Estimates, from a fitted model

For Hf4Pu2GeO14: ML-estimated formation enthalpy ≈ -3.40 eV atom⁻¹